{"formula": "Hf₇HgPt₂₁Pb₇", "sg": "Cmcm", "case": "Pt–Hf exchange defect, charge: 0", "xc": "ML-r²SCAN", "energy to exchange two nearby atoms [eV]": 2.03}
{"formula": "BaGa12O19", "sg": "P63/mmc", "case": "neutral Ba vacancy, Ba-rich", "xc": "ML-r²SCAN", "defect formation energy [eV]": 10.86}